| Crystal | Symmetry | Case | Theory | Ionization potential [eV] |
|---|---|---|---|---|
| Cd2TeSe | #33 | (100) facet | ML-r2SCAN meta-GGA | 5.79 |
| La2Pb2O7 | #227 | (311) facet | ML-r2SCAN+rVV10 | 5.29 |
| Hf3O3N2 | #2 | (1-10) facet | ML-r2SCAN meta-GGA | 5.56 |
| Na2GeSe4 | #14 | (001) facet | ML-r2SCAN+rVV10 | 5.16 |
| CaAu2GeO4 | I-42d | (110) surface | ML-r2SCAN meta-GGA | 5.70 |
| In2Sr3O9 | #167 | (01-12) facet | ML-r2SCAN meta-GGA | 4.84 |
| Ti5PtBa6O18 | #156 | (11-20) facet | ML-r2SCAN meta-GGA | 5.61 |
| PuNp4S10 | #87 | (130) facet | ML-r2SCAN+rVV10 | 5.68 |
| IrAl2O6 | #150 | (10-10) facet | ML-r2SCAN meta-GGA | 6.93 |
| Ag2TeTi2O7 | #2 | (-211) facet | ML-r2SCAN meta-GGA | 5.99 |
| SeOF7B | #160 | (11-20) facet | ML-r2SCAN+rVV10 | 9.85 |
| Tl3CeU2Se6 | C2/m | (10-1) surface | ML-r2SCAN+rVV10 | 3.57 |
| ScLuSe3 | #62 | (001) facet | ML-r2SCAN+rVV10 | 6.04 |
| TiBi2O5 | #15 | (100) facet | ML-r2SCAN meta-GGA | 6.18 |
| NbKTe2 | #194 | (11-20) facet | ML-r2SCAN+rVV10 | 3.56 |
| GdAgSe2 | R-3m | (10-11) surface | ML-r2SCAN+rVV10 | 5.44 |